Output of a DFT surrogate for materials that may not exist:

ML-r²SCAN shifted to the HSE06 gap gives Ba3Cu2F12 (space group P-4) an Abbe number (νd) of 16.